# Predictions of a model fitted to DFT (not calculations)

When Pt (001)/BeAl$_2$O$_4$ (101) is calculated with ML-r²SCAN+rVV10 with HSE06 band edges, the n-type Schottky barrier is 5.23 eV. We ran ML-r²SCAN+rVV10 with HSE06 band edges on Sn (100)/polar orthorhombic hafnia-type ZrO$_2$ (210) and found that its n-type Schottky barrier is 1.83 eV. When Ru (0001)/SrF$_2$ (111) is calculated with ML-r²SCAN+rVV10 with HSE06 band edges, the n-type Schottky barrier is 3.51 eV. When Cu$_3$Au (111)/Li-terminated LiAlO$_2$ (101) is calculated with ML-r²SCAN+rVV10 with HSE06 band edges, the n-type Schottky barrier is 3.03 eV. We ran ML-r²SCAN+rVV10 with HSE06 band edges on Co (0001)/YAlO$_3$ (010) and found that its n-type Schottky barrier is 3.97 eV. We ran ML-r²SCAN+rVV10 with HSE06 band edges on Sb(0001) on SrO(001) (rock salt structure) and found that its n-type Schottky barrier is 3.51 eV. We ran ML-r²SCAN+rVV10 with HSE06 band edges on K (110)/ZrSiO$_4$ (101) and found that its n-type Schottky barrier is 1.70 eV. When Cu(001) on Mg-ended KMgF3(001) (cubic perovskite structure) is calculated with ML-r²SCAN+rVV10 with HSE06 band edges, the n-type Schottky barrier is 4.51 eV.